Surrogate-model predictions

With estimated HSE06, we obtain for Na on Hf's site next to a vacancy of Hf in HfO2 (Pca21) a binding energy ((Na<sub>Hf</sub>–Vac<sub>Hf</sub>)<sup>3-</sup> formed from Na<sub>Hf</sub><sup>3-</sup> + Vac<sub>Hf</sub><sup>0</sup>, positive if bound) of 1.06 eV.